Machine-learning estimates, not calculations

| Formula | Symmetry | System | Method | Result |
|---|---|---|---|---|
| beta-Si3N4 | P63/m | Si on the N sublattice immediately neighbouring substitutional Be on the Si site | ML-predicted HSE06 | binding energy (positive if they attract) (Be_Si(0) + Si_N(+2) + h⁺ → Be_Si–Si_N(+3)) 7.23 eV |
| β-Ga2O3 | - | 1NN complex of Ti on the Ga sublattice with a single Cu atom replacing Ga | estimated HSE06 | complex binding energy for total charge -1 1.13 eV |
| diamond cubic Si | Fd-3m | complex of the Pt-on-Si substitution and Be at an interstitial site at nearest-neighbour separation | estimated HSE06 | complex binding energy with E_F at the conduction band's bottom 1.17 eV |
| α-Al2O3 | - | first-neighbour pair formed by interstitial Cu and Ni occupying one Al site | surrogate HSE06 | complex binding energy for total charge +3 -0.14 eV |
| hafnon, HfSiO4 | - | Ba on Si's site next to S on O's site | surrogate HSE06 | energy released by the reaction Ba_Si(+1) + S_O(+2) → Ba_Si–S_O(+3) 4.52 eV |
| monoclinic HfO2 | P21/c | Si at an O site beside a Nb_Hf substitution | ML-estimated HSE06 | binding energy (positive if they attract) (Fermi level at the conduction band's bottom) 0.2 eV |
| C | Fd-3m | S on the C sublattice adjacent to Sr substituting for C | estimated HSE06 | complex binding energy for total charge -2 2.21 eV |
| alpha-quartz SiO2 | - | Li_Si-N_O pair | ML-HSE06 | binding energy (positive if they attract) (Li_Si(-2) + N_O(0) → Li_Si–N_O(-2)) 1.39 eV |
| zinc-blende GaAs | - | nearest-neighbour pair of a single Te atom replacing As and a single Si atom replacing As | ML-HSE06 | neutral complex dissociation energy 1.63 eV |
| 3C-GaP | - | La on Ga's site next to Si on P's site | ML-predicted HSE06 | binding energy (positive if they attract) (Fermi level at the conduction band's bottom) -0.16 eV |
| c-In2O3 | - | sulfur on the oxygen site next to a hydrogen atom at an interstitial site | ML-predicted HSE06 | E_B (neutral) 0.15 eV |
| wurtzite GaN | - | nearest-neighbour configuration of a single Cd atom replacing Ga and La on the Ga sublattice | surrogate HSE06 | binding energy (positive if they attract) (Cd_Ga(-1) + La_Ga(0) → Cd_Ga–La_Ga(-1)) 0.03 eV |
| rhombohedral LaAlO3 | - | Fe_Al-Sn_Al pair | estimated HSE06 | energy lowering upon pairing, Fe_Al(-1) + Sn_Al(+1) → Fe_Al–Sn_Al(0) 0.24 eV |
| Hf0.5Zr0.5O2 in hafnia's polar orthorhombic form, with Hf and Zr in alternate (001) planes | - | 1NN complex of the Na interstitial with a single W atom replacing Hf | ML-predicted HSE06 | reaction energy gain for W_Hf(+2) + Na_i(+1) → W_Hf–Na_i(+3) 0.02 eV |
| wurtzite AlN | - | I occupying one N site as a nearest neighbour of the N_i defect | ML-HSE06 | neutral-state association energy 2.96 eV |
| cubic Y2O3 | Ia-3 | nearest-neighbor pair of Na in place of one Y atom and substitutional K on the Y sublattice | ML-estimated HSE06 | charge-conserving binding energy for K_Y(0) + Na_Y(-1) → K_Y–Na_Y(-1) 1.16 eV |